Neural-network predictions for real and hypothetical materials:

ML-HSE06 predicts that Rb2ZnNiF6 (space group R-3m, #166) has an electronic dielectric constant of 2.28.